* MgMnB [P6̄2m]: ML-DFT-r2SCAN ω_p 3.13 eV
* ScSiSe₃ [R3̄], N_Se, Δμ at the growth limit of lowest defect ΔH_f: ML-r2SCAN+rVV10 with HSE06 band edges (remark: further charges may be stable) formation energy with the Fermi level at midgap 2.50 eV
* Sb₂S₃(100) [Pnma] deposited on SrO(100) [Fm3̄m]: ML-r2SCAN+rVV10 (remark: this method failed a lab check) work of separation W_sep 0.39 J/m^2
* amorphous Zr49Si38Ca13 oxide: ML-DFT-r2SCAN (remark: a learned potential made the glass) total dielectric constant (electronic + ionic) 12.8
* K₄PbF₆ [R3̄c]: ML-DFT-r2SCAN predicted band gap E_g 5.26 eV
* Ag₅(AsO₄)Se [P1]: ML-DFT-r2SCAN (remark: without LO-TO splitting) highest Γ-point phonon frequency 783 cm⁻¹
* Mg₁₀(AsO₄)₆Se [P3̄]: ML-DFT-r2SCAN (remark: without LO-TO splitting) highest Γ-point phonon frequency 916 cm⁻¹
* Na₃Cu₃Te₂S₈ [P1]: ML-DFT-r2SCAN elastic shear modulus 13.1 GPa
* single-layer InSe on a Ni(100) electrode: ML-r2SCAN+rVV10 with HSE06 band edges (remark: this method failed a lab check) Schottky barrier to the conduction band 0.58 eV
* MnRu₂Te [Im3̄m]: ML-DFT-r2SCAN enthalpy of formation 0.02 eV per atom
* VRuRhGa [P4mm]: ML-r2SCAN, quasi-harmonic to first order average linear CTE at 300 K (r2SCAN) 9.1 10⁻⁶/K
* Y15MoO18(O2)7 [Cm]: ML-DFT-r2SCAN enthalpy of formation -3.25 eV per atom
* LaHf2N3 [Immm], neutral N vacancy, N-rich: ML-DFT-r2SCAN E_form 3.91 eV
* CuAlTe2 [I-42d], O on Te's site: ML-DFT-HSE06 (remark: further charges may be stable) (−/0) thermodynamic transition level above the valence band edge 1.42 eV
* Al₅Ag₃As₂S₈ [Cm]: ML-r2SCANh electronic dielectric constant 5.87
* LaMn₂BC(011̄1) [R3̄m]: ML-DFT-r2SCAN E_vac − E_F 2.99 eV
* MoInIr₂ [Ama2]: ML-DFT-r2SCAN bulk modulus B_0 248 GPa
* WOBr₄ [I4]: ML-DFT-HSE06 electronic dielectric constant 5.56
* Sn(SH)N [Cmc21]: ML-HSE06+D3 predicted band gap E_g 2.09 eV
* Li₁₀RhIrCu₈Al₁₂(331) [F4̄3m]: ML-r2SCAN+rVV10 γ_surf 1.38 J/m^2
* non-crystalline Si₀.₇₇Sr₀.₂₃OxNy (N/(N+O) = 0.4): ML-r2SCAN with HSE06's shift (remark: a learned potential made the glass; this method failed a lab check) predicted optical band gap (Tauc) 5.11 eV
* Zr3Ti2Nb6Os3C [Pmma], (100) surface: ML-DFT-r2SCAN E_vac − E_F 4.31 eV
* Ta₄MoN₄ [Pmm2]: ML-DFT-r2SCAN elastic shear modulus 222 GPa
* a-ZrO₂ with a crystalline Ta₃Mo metal gate: ML-DFT-r2SCAN (remark: a learned potential made the glass) rigid work of separation 3.52 J/m^2